Estimated by a model fitted to DFT

monoclinic HfO2 [P21/c], Ca atom occupying a Hf site beside Ca at a Hf site / ML-HSE06 / pair binding energy at total charge +1: 0.81 eV
diamond cubic Si [Fd-3m], Ag in place of one Si atom next to C at a Si site / ML-HSE06 (remark: shallow levels aren't counted) / ε(0/-1) above the valence band maximum: 0.65 eV
C [Fd-3m], interstitial Cd atom, q = +2, diamond-cubic / ML-predicted r2SCAN / rate-limiting migration barrier: 2.87 eV
m-ZrO2, single O interstitial adjacent to a single C atom replacing O / ML-HSE06 / binding energy (attraction positive) for C_O(0) + O_i(-2) → C_O–O_i(-2): 1.39 eV